Calculated results with some random noise added

approximate HSE06 run on Al2O3, K interstitial, q = +1, corundum finished: hopping barrier for long-range diffusion (within the (0 0 1) plane) = 2.7 eV
approximate HSE06 run on YF3 (Pnma), Ga in interstitial configuration in the +3 charge state, orthorhombic finished: migration barrier (along [0 1 0]) = 1.98 eV
approximate r2SCAN run on BN (P63/mmc), C_N + V_N complex with charge 0, hexagonal finished: kinetic barrier to long-range diffusion (in all three dimensions) = 6.05 eV
approximate r2SCAN run on TaC, Ag_Ta bound to a nearest-neighbour Ta vacancy, rock-salt (remark: The lowest form has the vacancy as far from the guest as the definition allows, so they may repel, and be kept together only by the definition) finished: migration barrier (in all three dimensions) = 5.09 eV
approximate HSE06 run on silicon, Cu_i in charge state 0, unpaired electrons: 1 (remark: At the lowest form or the saddle a carrier is only weakly bound, and spreads over much of the supercell) finished: migration enthalpy (in all three dimensions) = 0.43 eV
approximate r2SCAN run on Ni (Fm-3m), Au migration by the vacancy mechanism, fcc, on Ni's site, paired with a vacancy of Ni finished: hopping barrier for long-range diffusion (in all three dimensions) = 1.19 eV
approximate r2SCAN run on Ge (Fd-3m), Ga_Ge with a neighbouring V_Ge [-2], diamond-cubic, unpaired electrons: 1 (remark: The final single points moved r2SCAN's barrier by -0.14 eV, so it depends on the k-points, or on which electronic state a run finds; At the lowest form or the saddle a carrier is only weakly bound, and spreads over much of the supercell; The program warned of excitonic_instability at the lowest form or on the highest hop, so an electronic state may not be the lowest) finished: migration enthalpy (in all three dimensions) = 0.38 eV
approximate r2SCAN run on TiN (Fm-3m), Cr_Ti bound to a nearest-neighbour Ti vacancy, rock-salt (remark: The lowest form has the vacancy as far from the guest as the definition allows, so they may repel, and be kept together only by the definition) finished: long-range migration barrier (in all three dimensions) = 3.6 eV